Estimated by a model fitted to DFT

BaZrO₃ (110) (Pm3̄m) on top of Bi₂Al₄O₉ (100) (Pbam) / estimated r²SCAN+rVV10 / W_sep 1.22 J m⁻²
Zr₅Te₄ (110) (I4/m) on top of NbAs (001) (I4₁md) / estimated r²SCAN+rVV10 / W_sep 2.31 J m⁻²
Zr₂Ni (101) (I4/mcm) on top of Hf₂Si (101) (I4/mcm) / estimated r²SCAN+rVV10 / W_sep 4.12 J m⁻²
Ac (111) (Fm3̄m) on top of SnSe₂ (0001) (P3̄m1) / estimated r²SCAN+rVV10 (remark: this method failed a lab check: work of separation) / W_sep 2.79 J m⁻²
PtSb (101̄1) (P6₃/mmc) on top of BaMoO₃ (100) (Pm3̄m) / estimated r²SCAN+rVV10 / W_sep 1.42 J m⁻²
P21212 Pd7Se4(010) on C2/c Ta2O5(100) / estimated r²SCAN+rVV10 (remark: this method failed a lab check: work of separation) / W_sep 0.73 J m⁻²
Ir (110) (Fm3̄m) on top of SrBi₂Ta₂O₉ (100) (Cmc2₁) / estimated r²SCAN+rVV10 (remark: this method failed a lab check: work of separation) / W_sep 2.37 J m⁻²
SrN₆ (011) (Fddd) on top of ZnSb (010) (Pbca) / estimated r²SCAN+rVV10 / W_sep 0.3 J m⁻²
NiSi₂ (110) (Fm3̄m) on top of MoSi₂ (001) (I4/mmm) / estimated r²SCAN+rVV10 / W_sep 2.28 J m⁻²
Bi₂Ir₂O₇ (100) (Fd3̄m) on top of LaAlO₃ (100) (Pm3̄m) / estimated r²SCAN+rVV10 (remark: this method failed a lab check: work of separation) / W_sep 1.42 J m⁻²
ScSb (100) (Fm3̄m) on top of SrZn₂P₂ (101̄1) (P3̄m1) / estimated r²SCAN+rVV10 (remark: this method failed a lab check: work of separation) / W_sep 0.78 J m⁻²
Hf₃AlN (001) (Cmcm) on top of SnSe (100) (Pnma) / estimated r²SCAN+rVV10 (remark: this method failed a lab check: work of separation) / W_sep 1.73 J m⁻²
P4/mmm TaRu(101) on P4/mmm FePt(001) / estimated r²SCAN+rVV10 / W_sep 5.15 J m⁻²
CrSb (0001) (P6₃/mmc) on top of TmTl (110) (Pm3̄m) / estimated r²SCAN+rVV10 / W_sep 1.96 J m⁻²
Ir₃Ge₇ (110) (Im3̄m) on top of AuBr (001) (P4₂/ncm) / estimated r²SCAN+rVV10 (remark: this method failed a lab check: work of separation) / W_sep 0.58 J m⁻²
Pm-3m Ni3Si(110) on I4/mmm In(110) / estimated r²SCAN+rVV10 / W_sep 3.14 J m⁻²
Pd (001) coating on α-silicon nitride-type Si₃N₄ (0001) / estimated r²SCAN+rVV10 (remark: this method failed its lab check) / W_sep 2.14 J m⁻²
Al₃Sc (111) coating on VN (110) / estimated r²SCAN+rVV10 (remark: this method has passed no lab check, and failed one on pairs that react) / W_sep 2.89 J m⁻²
MoGe₂ (001) (Pnma) on top of GeTe (112̄0) (R3m) / estimated r²SCAN+rVV10 (remark: this method failed a lab check: work of separation) / W_sep 1.86 J m⁻²
Ga₂Se₃ (010) (Cc) on top of RbPrSe₂ (101̄4) (R3̄m) / estimated r²SCAN+rVV10 / W_sep 0.56 J m⁻²
BaSnO₃ (110) (Pm3̄m) on top of InGaO₃ (112̄0) (P6₃/mmc) / estimated r²SCAN+rVV10 / W_sep 1.78 J m⁻²
Pt₂Si₃ (0001) (P6₃/mmc) on top of AgCuS (001) (Cmcm) / estimated r²SCAN+rVV10 (remark: this method failed a lab check: work of separation) / W_sep 2.14 J m⁻²
BaPbO₃ (100) (Imma) on top of FeSi (110) (P2₁3) / estimated r²SCAN+rVV10 / W_sep 3.32 J m⁻²
Hf₅Si₃ (0001) (P6₃/mcm) on top of ZrTe₅ (010) (Cmcm) / estimated r²SCAN+rVV10 / W_sep 1.95 J m⁻²